Surrogate-model predictions (not calculations).

Q: What does ML-r2SCAN+rVV10 give for a two-layer LiAuI$_4$ slab (remark: this method failed a lab check)?
A: The work of separation is 0.247 J/m².

Q: What does ML-r2SCAN+rVV10 give for a two-layer Bi$_2$Se$_3$ slab (remark: this method failed a lab check)?
A: The work of separation is 0.287 J/m².